## monolayer MoS2 on RuO2(110)
ML-r2SCAN+rVV10 results
unrelaxed work of separation: 0.41 J/m²

## monolayer SnO on In(101)
ML-r2SCAN+rVV10 results
unrelaxed work of separation: 0.37 J/m²

## monolayer TiS3 on Y(0001)
ML-r2SCAN+rVV10 results
unrelaxed work of separation: 6.11 J/m²

## 1L MoTe$_{2}$ on a 1T-TaS$_{2}$ electrode
ML-r2SCAN+rVV10 results
unrelaxed work of separation: 0.34 J/m²